Estimates, from a fitted model

Columns: ML-estimated formation enthalpy [eV/atom]; ML-estimated total thermal conductivity [W/(m K)]
Pr6Pb2Se4O21 is -2.40 1.41
YIn2 is -0.56 16.1
K3Al4As2O8F9 is -2.98 2.31
AlMg3 is -0.03 82
KNb is 0.30 24.5
NaCo2Br5 is -0.96 1.22
LuSbO4 is -2.67 5.2
Nb0.7Ru1.3 is -0.17 21.6
LiDyH4 is -0.59 3.85
Rb2Zr7Se15 is -1.55 1.21
Ni0.07Zn0.93O is -1.76 14.7
TiCu2Pt is -0.41 18.6
La2Ho (P63/mmc) is -0.05 9.7
Ir0.67S1.8O0.2 is -0.51 9.6
SbIr is -0.33 28.3
V5As6 is -0.52 5.01
LiGe3 is -0.12 22.9
Cr1.96Se1.5S1.5 is -0.82 3.32
Al3B2 is -0.10 161
V2Si is -0.55 12.6
ScZr3 is -0.10 16.1
Sb2Sn3Te6 is -0.24 0.57
Li2C2S4 (P21/c) is -0.52 2.42
Tb2Si8B4C is -0.33 16.3
K2P2S6 is -0.80 1.51
HgH2 (P42/mnm) is 0.25 2.91
LaAs3P2 is -0.63 2.61
NiN2 (nickel pernitride) is 0.24 31.9
Ge2Ir3I20 is -0.24 0.73
PrAgO2 (P2_1/c) is -2.34 3.65
B3SbO3 is -1.82 7.8
ErP2 is -1.15 3.29